Estimated by a model fitted to DFT

Task: estimate the ML-r²SCAN+rVV10 result for TaNi2(001) [I4/mmm] on a CdTe(110) [F-43m] substrate (remark: this method failed a lab check: work of separation).
Answer: work of separation W_sep 2.07 J m-2